{"compound": "In2SnSe", "space_group": "I-42d", "system": "(110) surface", "method": "ML-DFT (r2SCAN)", "γ_surf [J m-2]": 0.39}
{"compound": "Gd₃S₄O₁₂F", "space_group": "#186", "system": "(101̄0) slab", "method": "ML-DFT (r2SCAN)", "γ_surf [J m-2]": 0.48}